Values estimated by a neural network for materials that may not exist (not simulated directly).

C<sub>11</sub>H<sub>11</sub>ClN<sub>2</sub>O<sub>6</sub>Nb (P-1, triclinic) / ML-r²SCAN + spin-orbit coupling / conduction-band spin-splitting constant α: 0.000 eV Å
Cmc21 Al4CO4(010) on Fddd Ag2SO4(001), fit 2 / ML-r²SCAN+rVV10 with HSE06 band edges / conduction band offset ΔE<sub>c</sub> (positive if lower in Ag<sub>2</sub>SO<sub>4</sub>): 1.6 eV
Ge2 K2 Mo1 O7 (C2/c, monoclinic), 300 K / ML-r2SCAN meta-GGA / κ<sub>L</sub>,c: 2.0 W m-1 K-1
RbScF4 (Ama2) / ML-r2SCAN meta-GGA / cohesive energy: 5.3 eV atom⁻¹
K1 O8 W2 Y1 (P2/c, monoclinic) / ML-r2SCAN meta-GGA / effective longitudinal optical phonon frequency: 56 meV
Ac2 B1 Nd1 O5 Te1 (P-1, triclinic) / ML-r²SCAN shifted to the HSE06 gap / refractive index n<sub>c</sub> at 589 nm: 2.3
Cu2 S2 Sr1 (P-3m1, trigonal) / ML-r²SCAN shifted to the HSE06 gap / refractive index n<sub>c</sub> at 589 nm: 2.8
Co1 I2 (R-3m, rhombohedral) / ML-r²SCAN+U+rVV10 / effective hole mass parallel to the ab plane: 1.0 m0
Au1 Br1 Fr2 I12 K2 Nb1 (C2/m, monoclinic) / ML-r²SCAN+rVV10 shifted to the HSE06 gap / ideal solar cell efficiency η (thickness L = 0.5 μm, direct absorption): 25 %
C3 N6 Sc2 (R-3c, rhombohedral), interstitial Cu atom (Cu<sub>i</sub>), at the allowed chemical potentials that minimize its formation energy / ML-r²SCAN with HSE06 band edges (remark: further charges may be stable) / formation energy at the VBM for charge state +2: -1.8 eV
BaTi6O13 (P-1), P on O's site / ML-r²SCAN, against HSE06's band edges / deepest defect level measured from the nearest band edge: 1.1 eV
Ag3 Au1 Ba2 In4 (P-4m2, tetragonal) / ML-r2SCAN meta-GGA / cohesive energy: 3.0 eV atom⁻¹
Cu2 La2 Mg1 (P4/mbm, tetragonal) / ML-r2SCAN meta-GGA / bare Drude plasma energy: 3.5 eV
K9 Ni2 Pd9 Sn2 Zn2 (Immm, orthorhombic) / ML-r2SCAN meta-GGA / Im ε<sub>inter</sub> at ħω = 2 eV: 11
Nb2SeC (C2/m) / ML-r2SCAN meta-GGA / bare Drude plasma energy: 3.6 eV
Cl1 F5 Sc2 (Immm, orthorhombic) / ML-r²SCAN shifted to the HSE06 gap + spin-orbit coupling / long-wavelength birefringence: 0.12
Co2 Si3 Ti2 Y2 (Pnma, orthorhombic) / ML-r2SCAN meta-GGA / ρλ along the most favorable axis: 24 ×10⁻¹⁶ Ω m²
La5Cu4Zn (P4/mmm) / ML-r2SCAN meta-GGA / R(550 nm): 56 %
Au1 S3 Si1 Y1 (P-31m, trigonal) / ML-r²SCAN shifted to the HSE06 gap / index of refraction n for 589 nm light: 2.8
Ga2 Mg2 S4 Te1 (P-3m1, trigonal) / ML-r2SCAN meta-GGA / R(633 nm): 22 %
In6 Pd1 Sb2 (P-62m, hexagonal) / ML-r²SCAN+rVV10 / absorptive part ε<sub>2</sub> of the interband dielectric function averaged from 800 to 2500 nm: 75
Mg4FeMoH16Rh2 (Fm-3) / ML-r2SCAN meta-GGA / r2SCAN E<sub>g</sub> w/o SOC: 1.3 eV
Au10 Ca8 Ga2 In2 Sr1 (I4/mmm, tetragonal) / ML-r2SCAN meta-GGA / imaginary part of the relative permittivity at 633 nm: 11
BaMgIn6 (Amm2) / ML-r2SCAN meta-GGA / bare Drude plasma energy: 4.5 eV